Surrogate-model predictions

{"formula": "Si2N2O", "sg": "Cmc21", "case": "In on Si's site next to La on Si's site", "xc": "surrogate HSE06", "pairing energy (positive if bound) for (In(Si)-La(Si))²⁻ formed from In(Si)¹⁻ + La(Si)¹⁻ [eV]": -0.67}
{"formula": "zinc monoxide", "case": "Be-Ta pair (Be(Zn)–Ta(Zn))", "xc": "ML-predicted HSE06", "pairing energy (positive if bound) for (Be(Zn)-Ta(Zn))¹⁺ formed from Be(Zn)⁰ + Ta(Zn)¹⁺ [eV]": 0.15}
{"formula": "gallium monophosphide", "case": "F-Ti pair (F(P)–Ti(Ga))", "xc": "surrogate HSE06", "pairing energy (positive if bound) for (F(P)-Ti(Ga))²⁺ formed from F(P)¹⁺ + Ti(Ga)¹⁺ [eV]": 0.46}
{"formula": "monoclinic indium gallium zinc oxide", "sg": "P2/m", "case": "B-O pair (B(In)–O(i)), ordered mixed crystal", "xc": "surrogate HSE06", "pairing energy (positive if bound) for (B(In)-O(i))¹⁺ formed from B(In)⁰ + O(i)¹⁺ [eV]": 1.08}
{"formula": "2H-tungsten(IV) sulfide", "case": "C-Ti pair (C(W)–Ti(W))", "xc": "surrogate HSE06", "pairing energy (positive if bound) for Fermi level in the middle of the gap [eV]": 0.12}
{"formula": "4H-carborundum", "sg": "P6_3mc", "case": "Pt-Sc pair (Pt(C)–Sc(Si))", "xc": "ML-estimated HSE06", "pairing energy (positive if bound) for neutral defects [eV]": 2.32}
{"formula": "zinc blende Si0.5Ge0.5", "case": "C-Sn pair (C(Ge)–Sn(Ge)), ordered mixed crystal", "xc": "surrogate HSE06", "pairing energy (positive if bound) for (C(Ge)-Sn(Ge))⁰ formed from C(Ge)⁰ + Sn(Ge)⁰ [eV]": 0.14}
{"formula": "2H-tungsten(IV) selenide", "case": "Cd-W pair (Cd(W)–W(i))", "xc": "ML-predicted HSE06", "pairing energy (positive if bound) for (Cd(W)-W(i))¹⁺ formed from Cd(W)¹⁻ + W(i)²⁺ [eV]": 1.68}
{"formula": "zinc-blende InP", "sg": "F-43m", "case": "Sn on In's site next to interstitial Cu", "xc": "ML-HSE06", "pairing energy (positive if bound) for (Sn(In)-Cu(i))⁰ formed from Sn(In)¹⁺ + Cu(i)¹⁺ + 2 e⁻ [eV]": -0.29}
{"formula": "hafnon (hafnium(IV) silicate)", "case": "As-Y pair (As(O)–Y(Hf))", "xc": "ML-estimated HSE06", "pairing energy (positive if bound) for (As(O)-Y(Hf))¹⁺ formed from As(O)²⁺ + Y(Hf)¹⁻ [eV]": 0.97}
{"formula": "HfZrO4", "sg": "Pc", "case": "Al on Hf's site next to As on O's site, an ordered alloy", "xc": "ML-estimated HSE06", "pairing energy (positive if bound) for Fermi level in the middle of the gap [eV]": 0.83}
{"formula": "2H-MoS2", "sg": "P63/mmc", "case": "Cl on S's site next to interstitial Na", "xc": "ML-predicted HSE06", "pairing energy (positive if bound) for (Cl(S)-Na(i))⁰ formed from Cl(S)⁰ + Na(i)¹⁺ + e⁻ [eV]": 0.08}
{"formula": "wurtzite GaN", "sg": "P63mc", "case": "F on N's site next to Sn on Ga's site", "xc": "surrogate HSE06", "pairing energy (positive if bound) for (F(N)-Sn(Ga))¹⁺ formed from F(N)⁰ + Sn(Ga)¹⁺ [eV]": 1.11}
{"formula": "rhombohedral lanthanum aluminium oxide", "case": "Al-Li pair (Al(La)–Li(Al))", "xc": "surrogate HSE06", "pairing energy (positive if bound) for (Al(La)-Li(Al))⁰ formed from Al(La)⁰ + Li(Al)⁰ [eV]": 0.85}
{"formula": "gallium monoarsenide", "case": "Ge-Li pair (Ge(Ga)–Li(i))", "xc": "ML-predicted HSE06", "pairing energy (positive if bound) for Fermi level in the middle of the gap [eV]": -0.36}
{"formula": "theta-aluminum(III) oxide", "case": "Si-N pair (Si(Al)–N(i))", "xc": "ML-HSE06", "pairing energy (positive if bound) for (Si(Al)-N(i))²⁻ formed from Si(Al)¹⁻ + N(i)¹⁻ [eV]": 0.38}
{"formula": "cubic carbon", "sg": "Fd-3m", "case": "complex of a C vacancy and an interstitial vanadium atom", "xc": "surrogate HSE06", "pairing energy (positive if bound) for Fermi level in the middle of the gap [eV]": 7.56}
{"formula": "baddeleyite-type hafnium(IV) oxide", "case": "Be-Nb pair (Be(Hf)–Nb(Hf))", "xc": "ML-predicted HSE06", "pairing energy (positive if bound) for (Be(Hf)-Nb(Hf))¹⁻ formed from Be(Hf)²⁻ + Nb(Hf)¹⁺ [eV]": 0.78}
{"formula": "beta-trisilicon tetranitride", "case": "P-Mn pair (P(Si)–Mn(i))", "xc": "ML-estimated HSE06", "pairing energy (positive if bound) for (P(Si)-Mn(i))²⁻ formed from P(Si)¹⁻ + Mn(i)¹⁻ [eV]": 2.32}
{"formula": "aluminium nitride", "case": "Cl-Cl pair (Cl(N)–Cl(N))", "xc": "surrogate HSE06", "pairing energy (positive if bound) for (Cl(N)-Cl(N))²⁺ formed from Cl(N)¹⁺ + Cl(N)¹⁺ [eV]": 0.4}
{"formula": "h-BN", "sg": "P63/mmc", "case": "Br on N's site next to Fe on B's site", "xc": "surrogate HSE06", "pairing energy (positive if bound) for neutral defects [eV]": 2.44}
{"formula": "monoclinic ZrO2", "sg": "P21/c", "case": "Mo on Zr's site next to N on O's site", "xc": "ML-estimated HSE06", "pairing energy (positive if bound) for (Mo(Zr)-N(O))⁷⁺ formed from Mo(Zr)²⁺ + N(O)⁵⁺ [eV]": -1.69}
{"formula": "elemental silicon", "case": "complex of a substitutional F impurity and an interstitial vanadium atom", "xc": "estimated HSE06", "pairing energy (positive if bound) for Fermi level at the conduction band minimum [eV]": 2.36}
{"formula": "beta-Ga2O3", "sg": "C2/m", "case": "As on Ga's site next to C on O's site", "xc": "surrogate HSE06", "pairing energy (positive if bound) for (As(Ga)-C(O))²⁻ formed from As(Ga)⁰ + C(O)²⁻ [eV]": 1.14}